Estimates for ideal, clean interfaces

compound; method; remark; work of separation [J/m²]
Fm-3m Ir(110) on R-3m RbTmO2(0001); estimated r2SCAN+rVV10; this method failed a lab check: work of separation; 0.54
cubic Pt(100)/cubic ZrW2(100) junction; estimated r2SCAN+rVV10; -; 6.31